Estimates from a network trained on simulations for materials that may not exist (not simulated directly)

Q: What does ML-r2SCAN+rVV10 give for BaSr3S2N4 (Pnma)?
A: The elastic constant (C33) is 94 GPa.